Output of a DFT surrogate for materials that may not exist (not first-principles results):

Q: What does ML-r2SCAN+U give for SrVO3 (I4/mcm) (remark: without LO-TO splitting)?
A: The highest zone-center phonon is 758 cm-1.

Q: What does ML-r2SCAN give for Lu2Y15SrB3O31 (P-1, No. 2) (remark: without LO-TO splitting)?
A: The highest zone-center phonon is 1061 cm-1.

Task: estimate the ML-r2SCAN result for CoNd2BaS5 (I4/mcm, No. 140) (remark: without LO-TO splitting).
Answer: highest zone-center phonon 382 cm-1

Task: estimate the ML-r2SCAN result for ZnBa5O6 (C2/m, No. 12) (remark: without LO-TO splitting).
Answer: highest zone-center phonon 499 cm-1

Task: estimate the ML-r2SCAN result for AlMgCaNaSe4 (Pc, No. 7) (remark: without LO-TO splitting).
Answer: highest zone-center phonon 382 cm-1

Q: What does ML-r2SCAN+U give for Co6Nb2TiLa2O19 (P-3m1, No. 164) (remark: without LO-TO splitting)?
A: The highest zone-center phonon is 811 cm-1.

Task: estimate the ML-r2SCAN result for TiScSbO6 (P21/c, No. 14) (remark: without LO-TO splitting).
Answer: highest zone-center phonon 784 cm-1

Task: estimate the ML-r2SCAN+U result for KNiInF6 (P-31c) (remark: without LO-TO splitting).
Answer: highest zone-center phonon 495 cm-1

Q: What does ML-r2SCAN give for K3La3BPd3RhO12 (C2/m, No. 12) (remark: without LO-TO splitting)?
A: The highest zone-center phonon is 1065 cm-1.

Q: What does ML-r2SCAN give for FeCaSbO5 (C2/c, No. 15) (remark: without LO-TO splitting)?
A: The highest zone-center phonon is 809 cm-1.

Q: What does ML-r2SCAN+U give for CaSi2O5 (Pbam, No. 55) (remark: without LO-TO splitting)?
A: The highest zone-center phonon is 978 cm-1.

Task: estimate the ML-r2SCAN result for Ni3Mn2Ba3B4O16 (P21/c, No. 14) (remark: without LO-TO splitting).
Answer: highest zone-center phonon 1286 cm-1